Estimates, from a fitted model

Columns: ML-estimated band-gap energy [electron volts]; ML-estimated atomic volume [Å³ per atom]; ML-estimated thermal conductivity [W m⁻¹ K⁻¹]; ML-estimated highest zone-center phonon frequency [cm⁻¹]
Ba₀.₀₆CuCo₀.₉₄O₂: 1.5, 10.3, 9, 664
Ti₀.₃Sn₀.₇Se₂: 0.58, 25, 2.0, 278
Ba₃P₀.₀₄Ta₁.₉₆Se₉: 1.6, 28, 0.55, 285
BaAgS4P: 3.3, 24, 0.77, 554
SrRbBr₃: 6.3, 38, 0.8, 165
In₂CaSiSe₆: 2.3, 26, 0.71, 451
Tl₂ZnGe₂Se₆: 1.8, 27, 0.50, 312
ErLiO8S2: 7.7, 12.2, 2.6, 1223
Zn1.62Cd0.38SnGeAs4: 0.78, 24, 3.7, 269
Sb₁.₈As₀.₂O₃ (Pccn): 3.3, 16.6, 1.7, 757
CeC2I2Cl3: 3.1, 29, 1.1, 1049
TiK₂O₃ (C2/c): 4.2, 16.7, 2.3, 793
NaBaH₂C₃O₇: 4.3, 11.9, 1.4, 2479
Al₂Sr₃N₄: 3.0, 15.5, 2.7, 730
BaScCuSe3: 1.6, 24, 1.2, 238
Rh2Se3: 0.53, 17.8, 4.0, 276